Values estimated by a neural network for known or invented materials.

crystal, space group, method, lowest bare plasma energy over all polarisations [eV]
Sr3B3La2Al, P-62m, ML-r2SCAN, 1.55
La6InAl, P4/mmm, ML-r2SCAN, 3.49
CuAlTe2, R3m, ML-r²SCAN+rVV10, 0.86
Zn2CuIn, I-4m2, ML-r2SCAN, 8.20
LaCeNiPt, Amm2, ML-r2SCAN, 3.47
TaPdAl2, P4/mmm, ML-r2SCAN, 4.42
Er2Au3Ta, Pmm2, ML-r2SCAN, 2.61
Sr2Mg6Zn, C2/m, ML-r2SCAN, 3.80
NbPd5Sn2, Pbam, ML-r2SCAN, 2.37
Pd2MgAl, P4/mmm, ML-r2SCAN, 7.15
As3Ir8Sn, R3m, ML-r2SCAN, 2.66
Zr2CSe, P63/mmc, ML-r2SCAN, 2.45
Mg3Zn12Sb, P21212, ML-r2SCAN, 4.88
TiWN3, Cm, ML-r2SCAN, 1.34
MoPd2Ge3, Cmmm, ML-r2SCAN, 2.79
CaAu2SeSb, P21/m, ML-r²SCAN+rVV10, 1.42
SrCa7Zr3Sc21P8, Amm2, ML-r2SCAN, 0.78
ScNi2Al, P63/mmc, ML-r2SCAN, 4.23
CeAu4Si2, Cmmm, ML-r2SCAN, 4.62
VCu6Pd, P4/mmm, ML-r2SCAN, 2.75
Y2InPt3Sn4, P-4m2, ML-r2SCAN, 2.57
Ta2NbCo3, Pmma, ML-r2SCAN, 2.44
Ca6SrAg5, P2/m, ML-r2SCAN, 4.04
YMg2Ag2Sn2, R-3m, ML-r2SCAN, 3.86
Ti5Ru6Ga, Immm, ML-r2SCAN, 3.27
CoIn2, Fddd, ML-r2SCAN, 3.01
Rb2Co4SnGe3, P-4m2, ML-r2SCAN, 1.10
Sr2Al2Ge3, Cmcm, ML-r2SCAN, 2.16
SeNi2Ge, P63/mmc, ML-r2SCAN, 3.81
ZrW3Fe8, P3m1, ML-r2SCAN, 2.27
PrTh4N5, I4/m, ML-r2SCAN, 5.29
Sr4LaIn5, P4/mmm, ML-r2SCAN, 3.58